Estimates from a network trained on simulations for materials that may not exist.

According to ML-r2SCAN, As-doped Au at 900 K has a free energy of segregation to grain boundaries of -0.37 eV. At the ML-r2SCAN level, NaRaInB2O6 (#148) shows a hole mass of 3.5 m_e. According to ML-r2SCAN+rVV10, amorphous S0.42Se0.28Ge0.21Si0.09 (remark: a learned potential made the glass) has a formation energy of -0.31 eV/atom. According to ML-r2SCAN, the (110) surface of PdAuGa4 (I41/amd) has a work function of 4.57 eV.